compound	space group	case	functional	remark	formation energy with Fermi level in mid gap [eV]
molybdenum disulphide	P63/mmc	chlorine substituting for sulfur, under the most favorable growth conditions for the defect	ML-r2SCAN+rVV10 with HSE06 band edges	further charges may be stable	0.99
zinc diphosphide	P21/c	sulfur substituting for phosphorus, under the most favorable growth conditions for the defect	ML-r2SCAN with HSE06 band edges	further charges may be stable	1.71